## C2/c LaNbO4(010) on Fm-3m GeTe(110)
ML-r2SCAN+rVV10 results
remark: this method failed a lab check
work of separation: 0.40 J/m²

## Sn5Sr3 (space group Cmcm), (111) face
ML-RPBE results
adsorption energy of HCOO by RPBE: -2.51 eV